Estimates for ideal, clean interfaces

formula; method; work per unit area to separate the interface into two free surfaces [J/m^2]
film of cubic Ag (111) on orthorhombic Ag3Sn (100); estimated r²SCAN+rVV10; 2.13
film of cubic Xe (100) on rhombohedral B (10-11); estimated r²SCAN+rVV10; 0.27
film of orthorhombic Cu3Ge (100) on hexagonal CoSn (0001); estimated r²SCAN+rVV10; 3.5
film of tetragonal Ag4SiO4 (111) on rhombohedral GeTe (11-20); estimated r²SCAN+rVV10; 0.86